Sc4Ru2Rh (R-3m) was studied in ML-r2SCAN, where its first (lowest) plasmon energy equals 11 eV. Sr21Si28Ni2RuPt14 (C2, no. 5) was studied in ML-r2SCAN, where its first (lowest) plasmon energy equals 14 eV. LaInY6 (P4/mmm, no. 123) was studied in ML-r2SCAN, where its first (lowest) plasmon energy equals 12 eV. Ti4Hf2O (I4/mmm, no. 139) was studied in ML-r2SCAN, where its first (lowest) plasmon energy equals 13 eV. Zr4MgZn5 (P4/mmm, no. 123) was studied in ML-r2SCAN, where its first (lowest) plasmon energy equals 15 eV. Pb5Te5S (C2/m, no. 12) was studied in ML-r2SCAN+rVV10, where its first (lowest) plasmon energy equals 14 eV. Mg3Ta3Nb2Al8W (P4/mmm, no. 123) was studied in ML-r2SCAN, where its first (lowest) plasmon energy equals 18 eV. UGa9Ir3W37C2 (Cm, no. 8) was studied in ML-r2SCAN, where its first (lowest) plasmon energy equals 22 eV. NbSb (P4/nmm) was studied in ML-r2SCAN+rVV10, where its first (lowest) plasmon energy equals 19 eV. Mg4Ni3Pt (R-3m) was studied in ML-r2SCAN, where its first (lowest) plasmon energy equals 15 eV. Na2Au4Ga3P (P-4m2, no. 115) was studied in ML-r2SCAN, where its first (lowest) plasmon energy equals 12 eV. W3Pd5 (Cmmm, no. 65) was studied in ML-r2SCAN, where its first (lowest) plasmon energy equals 11 eV.